Machine-learning estimates, not calculations

Sc (0001) coating on ScN (001) | ML-r2SCAN+rVV10 (remark: this method failed its lab check) | ideal work of separation 1.96 J m⁻²
cubic ThN (100) covered by cubic LaSn3 (100) | ML-r2SCAN+rVV10 | ideal work of separation 1.74 J m⁻²
orthorhombic RuAs2 (101) covered by body-centered cubic Mo (100) | ML-r2SCAN+rVV10 (remark: this method failed a lab check: work of separation) | ideal work of separation 4.2 J m⁻²
trigonal CaCd2P2 (0001) covered by MgCu2-type YNi2 (100) | ML-r2SCAN+rVV10 (remark: this method failed a lab check: work of separation) | ideal work of separation 2.06 J m⁻²
Fm-3m Pd(100) on Pm-3n Nb3Te(100) | ML-r2SCAN+rVV10 | ideal work of separation 4.36 J m⁻²
hcp Er (0001) covered by trigonal Ti2O (0001) | ML-r2SCAN+rVV10 | ideal work of separation 3.57 J m⁻²
orthorhombic GeSe (001) covered by tetragonal Pd4S (110) | ML-r2SCAN+rVV10 (remark: this method failed a lab check: work of separation) | ideal work of separation 1.63 J m⁻²
cubic AgCl (100) covered by anticotunnite Cs2S (001) | ML-r2SCAN+rVV10 | ideal work of separation 0.71 J m⁻²